Estimated by a model fitted to DFT

TiO2 (I41/amd), P migration by the interstitial mechanism, anatase, charge -1 by estimated DFT-r2SCAN -> migration barrier 1.44 eV